Machine-learning estimates, not calculations

Zr (0001) on Ti-terminated 211 MAX-type Ti2GaC (0001) by surrogate r2SCAN+rVV10 (remark: this method has passed no lab check, and failed one on pairs that react) -> interfacial work of separation 4.1 J/m²
orthorhombic ScGe2 (010) covered by cubic LaPt2 (100) by surrogate r2SCAN+rVV10 -> interfacial work of separation 3 J/m²
bcc Ta (110) covered by C49 ZrSi2 (010) by surrogate r2SCAN+rVV10 -> interfacial work of separation 5 J/m²
Fd-3m ZrW2(111) on Pnma LaCrO3(110) by surrogate r2SCAN+rVV10 (remark: this method failed a lab check: work of separation) -> interfacial work of separation 2.9 J/m²
pyrochlore La2Zr2O7 (110) covered by cubic YMg (110) by surrogate r2SCAN+rVV10 (remark: this method failed a lab check: work of separation) -> interfacial work of separation 1.2 J/m²
Fe (110) on TiO2-terminated cubic perovskite-type BaTiO3 (001) by surrogate r2SCAN+rVV10 (remark: this method failed a lab check: a work of adhesion's change between two substrates) -> interfacial work of separation 2.1 J/m²
Im-3m K(100) on R-3 MnTiO3(10-14) by surrogate r2SCAN+rVV10 (remark: this method failed a lab check: work of separation) -> interfacial work of separation 0.9 J/m²
cubic Ca (111) covered by hexagonal ZrNi3 (10-10) by surrogate r2SCAN+rVV10 -> interfacial work of separation 2.6 J/m²